Properties predicted by machine learning for real and hypothetical materials (not calculations)

Crystal, Space group, Case, Functional, Remark, Result
P, "P6_3/mmc, No. 194", "v_P migration, path: the easiest", ML-r2SCAN on a learned potential's paths, -, migration barrier 0.55 eV
Ta2NiRh2, Cmc21, (130) surface, ML-RPBE, -, DFT-RPBE adsorption energy E_ads of H -0.66 eV
MgMnNi4(111), "F-43m, No. 216", -, ML-DFT (r2SCAN), -, E_surf 1.96 J/m2
Ba3MgNb2O9 (0001)/BaSe (100) stack, -, -, ML-r2SCAN+rVV10, this method failed a lab check, W_sep 0.87 J/m2
PdTe2Se(101), "P-1, No. 2", -, ML-r2SCAN+rVV10, -, E_surf 0.37 J/m2
Lu (10-11)/KSnAs (10-10) stack, -, -, ML-r2SCAN+rVV10 with HSE06 band edges, this method failed a lab check, Schottky barrier to the conduction band 0.64 eV
I41md TaP(001) on Pmc21 AlInN2(010) [wurtzite (10-10)], -, -, ML-r2SCAN+rVV10 with HSE06 band edges, this method failed a lab check, Schottky barrier to the conduction band 0.38 eV
MgSe/Zn0.5625Cd0.3125Mg0.125Se on InP(110), -, -, ML-HSE06 + spin-orbit coupling, this method failed a lab check, barrier height for electrons going from MgSe to Zn0.5625Cd0.3125Mg0.125Se -0.81 eV
"GaSb/Al0.375Ga0.625As0.5Sb0.5 heterostructure, coherently strained to (001)-oriented InSb", -, -, ML-HSE06 + spin-orbit coupling, this method failed a lab check, barrier height for electrons going from GaSb to Al0.375Ga0.625As0.5Sb0.5 -0.07 eV
Mo4Pd5B(001), "Cm, No. 8", -, ML-RPBE, -, DFT-RPBE adsorption energy E_ads of N 0.34 eV
Al3O4(OH), "P1, No. 1", -, ML-DFT (r2SCAN), -, optical dielectric constant calculated with r2SCAN 3.00
Mn in Ir at 550 K, -, -, ML-DFT (r2SCAN), -, Gibbs energy of GB segregation -0.16 eV
Tl2ZrTe3, "P2_1/m, No. 11", -, ML-hybrid DFT (HSE06), -, predicted energy gap 0.36 eV
film of crystalline Nb3Ta on a-HfO2, -, -, ML-DFT (r2SCAN), a learned potential made the glass; this method failed a lab check, eWF 3.76 eV
SnS2 monolayer supported on Pb (111), -, -, ML-r2SCAN+rVV10 with HSE06 band edges, this method failed a lab check, Schottky barrier to the conduction band 0.16 eV
CuBeGaSe3, "Cm, No. 8", substitutional Cr impurity at the Cu site, ML-DD-RSH-CAM, further charges may be stable, charge-state transition level (+1/0) referenced to the VBM 1.21 eV
amorphous Hf27Sb34Te39, -, -, ML-r2SCAN+rVV10, a learned potential made the glass, per-atom formation energy -0.38 eV per atom
La2O2Te (101)/InSe (0001) [P-6m2], -, -, ML-r2SCAN+rVV10 with HSE06 band edges, -, barrier height for holes going from La2O2Te to InSe 1.22 eV
V3Sb (111)/BiSe2 (100) stack, -, -, ML-r2SCAN+rVV10 with HSE06 band edges, this method failed a lab check, Schottky barrier to the conduction band 0.49 eV
BaTiO3/PbZrO3 on SrHf0.75Ti0.25O3(001), -, -, an ML model of a dielectric-dependent hybrid + spin-orbit coupling, this method failed a lab check, barrier height for holes going from BaTiO3 to PbZrO3 -0.55 eV
"β-Al1.25In0.25Ga0.5O3/β-AlGa0.5In0.5O3 heterostructure, coherently strained to (−201)-oriented β-Ga2O3", -, -, an ML model of a dielectric-dependent hybrid + spin-orbit coupling, this method failed a lab check, barrier height for holes going from β-Al1.25In0.25Ga0.5O3 to β-AlIn0.5Ga0.5O3 -0.37 eV
Cs2O (0001)/Pt2Ge (10-10) stack, -, -, ML-r2SCAN+rVV10, this method failed a lab check, W_sep 0.82 J/m2
Li7BiSe2(103), "I4/mmm, No. 139", -, ML-r2SCAN+rVV10, -, IP 3.15 eV
CaMo2Co, P63/mmc, -, ML-DFT (r2SCAN), -, electron-phonon resistivity at 300 K 53 μΩ·cm